Estimates, from a fitted model

# ML-estimated elastic stiffness constant C33 [GPa]; ML-estimated thermal conductivity [W/(m K)]; ML-estimated volume per atom [Å³]; ML-estimated melting temperature T_m [K]; ML-estimated heat of formation [eV/atom]
F2 11.0 2.3 15.15 78.0 -0.22
NaZrAgSO6 113 1.1 13.33 1265 -2.2
Y0.03Er0.97 intermetallic 81 10 30.6 1714 -0.09
CO2Pd2Pt 206 4.7 13.20 1079 -0.57
YMgAsO 131 4.4 18.04 2061 -2.3
Pr4Ga3 intermetallic 81 1.3 27.4 1233 -0.60
MgAg2 intermetallic 96 190 17.73 1054 -0.15
LiAu(CN)2 147 2.7 16.78 559 0.09
Mg0.063Zr0.0611Ti0.0019Al0.874N 326 10 10.82 2272 -1.6
GdCuGe4 151 14 18.91 1087 -0.39
Sr0.3Ba0.7Nd2PdO5 247 1.9 14.77 2244 -2.9
gadolinium nickel tungsten carbide GdNi2W2C 323 14 14.22 1970 -0.26
iron gallium nitride FeGaN3 225 16 11.25 1349 -0.08
Fe2S11Tl6 42.4 0.9 25.3 773 -0.35
AgScSe2 102 1.1 22.1 1408 -1.2
CaMnGe3C2 172 6.7 15.63 1202 -0.09
Ca(HS)2 25.7 7.1 18.38 847 -1.1
AlNO3 85 4.2 11.17 781 -1.6
Ca2Lu3Nb2P3O19 223 2.0 12.29 1754 -3.2
Tm3Cd2 intermetallic 81 17 26.2 1372 -0.33
SrH2O2 35.5 8 11.96 1016 -2.0
CuPNF4 54 1.3 13.30 525 -2.0
manganese aluminum silicide Mn0.9Al0.1Si2 337 10 12.71 1418 -0.26
AlTe6Os3 159 2.4 23.6 1453 -0.31
chromium arsenide CrAs2 231 6.4 16.08 1324 -0.22
Nb0.7315Ta0.0305B2 479 59 9.07 3009 -0.66
ordered NiGe0.5Sn0.5 195 51 14.99 1142 -0.29
Zn0.044Zr0.044Al0.912N0.8P0.2 271 9 12.30 2193 -1.4
hexagonal strontium niobium sulfide Sr4Nb2S9 (space group P63/m) 78 1.2 25.0 1552 -1.8
MgClF 67 5.9 16.23 1158 -3.0
CsK5Cd4SO10 82 1.3 17.56 1193 -1.7